Surrogate-model predictions

Calculations on Re on Hf's site next to S on O's site in HfO2 (Pca21) with surrogate HSE06 hybrid DFT yield a binding energy (positive if they attract) (Re_Hf(+1) + S_O(0) → Re_Hf–S_O(+1)) of 0.67 eV.
Calculations on B(Si)–K(Si) in 4H-SiC (P6₃mc) with ML-HSE06 hybrid DFT yield a binding energy (positive if they attract) (B_Si(0) + K_Si(+1) + h⁺ → B_Si–K_Si(+2)) of 1.75 eV.